These calculated values have been blurred a little, so none is exact

Q: What does approximate HSE06 give for the Fe_Ga-In_Ga complex in β-Ga2O3 (C2/m)?
A: The binding energy for all-neutral constituents is 0.12 eV.

Q: What does approximate HSE06 give for one N atom in place of a host O atom paired with La occupying one Hf site at nearest-neighbour distance in polar orthorhombic HfO2 (Pca21)?
A: The binding energy (positive if they attract) (La_Hf(-1) + N_O(+3) → La_Hf–N_O(+2)) is 1.07 eV.